CaNi4O8 (R-3m) | ML-r2SCAN+U and HSE06 | static dielectric constant: 9.9
LuPO4 (P6222) | ML-r2SCAN meta-GGA | static dielectric constant: 7.8
SrCd2Sb2 (P-3m1) | ML-r2SCAN and r2SCAN+rVV10 | static dielectric constant: 19.8
Sr3BeZn4S8 (Pca21) | ML-r2SCAN meta-GGA | static dielectric constant: 11.5
Zn2InAl3Se8 (P-4) | ML-r2SCAN and r2SCAN+rVV10 | static dielectric constant: 9.0
K3LuGe2O7 (Pca21) | ML-HSE06 hybrid DFT | static dielectric constant: 9.3
CaPdF6 (R-3) | ML-r2SCAN+U and HSE06 | static dielectric constant: 4.94
SrLi3GdZn2P4 (P-1) | ML-r2SCAN0 | static dielectric constant: 17.4
FeON (C2/m) | ML-r2SCAN and PBEsol+U | static dielectric constant: 15.1
Ru2TiGe (Fm-3m) | ML-r2SCAN meta-GGA | static dielectric constant: 56.0
LiBr·Ag2O (Cmcm) | ML-r2SCAN meta-GGA | static dielectric constant: 11.4
SrSe (Fm-3m) | ML-r2SCAN0 | static dielectric constant: 9.7
Cu3Ga4O9 (Cmm2) | ML-r2SCAN meta-GGA | static dielectric constant: 11.4
BaTa(PO4)2 (R-3) | ML-r2SCAN+U and HSE06 | static dielectric constant: 10.5
AuMnPO4 (P-1) | ML-r2SCAN+U and HSE06 | static dielectric constant: 8.6
Na2Cd2Fe2Cu3Sn2O12 (C2/m) | ML-PBEsol+U | static dielectric constant: 14.6
TlRhMo2O8 (P-3m1) | ML-r2SCAN meta-GGA | static dielectric constant: 9.4
Ba7SrS8O32 (P1) | ML-B3LYP | static dielectric constant: 8.9
CsBePO4 (Pnma) | ML-r2SCAN, with HSE06's ε∞ | static dielectric constant: 6.8
Ag2BeGeTe4 (I-4) | ML-r2SCAN meta-GGA | static dielectric constant: 13.0
FeGaTiO5 (Cmc21) | ML-r2SCAN+U and HSE06 | static dielectric constant: 19.7
Rb6Li3SbN2 (C2) | ML-r2SCAN and r2SCAN+rVV10 | static dielectric constant: 11.0
LiLuSc3AlSe2O14 (P21/c) | ML-r2SCAN meta-GGA | static dielectric constant: 17.2
Sr2Sb2O7 weberite | ML-r2SCAN meta-GGA | static dielectric constant: 13.8
Ca2Nb2O7 (P-1) | ML-r2SCAN and HSE06 | static dielectric constant: 11.4
K4CaSnO4 (P212121) | ML-r2SCAN meta-GGA | static dielectric constant: 8.8
K3LiCrSe2O11 (P-3c1) | ML-r2SCAN meta-GGA | static dielectric constant: 9.1
Mg2Hg2TeS3 (C2) | ML-HSEsol | static dielectric constant: 11.3
V4Re2Si4O25 (P-1) | ML-r2SCAN and r2SCAN+rVV10 | static dielectric constant: 7.6
Sr2Y3TaSe4F10 (P3) | ML-r2SCAN and r2SCAN+rVV10 | static dielectric constant: 15.7
CsVW2S6 (P-62m) | ML-r2SCAN and r2SCAN+rVV10 | static dielectric constant: 9.6
As2Te3 (I213) | ML-r2SCAN meta-GGA | static dielectric constant: 17.2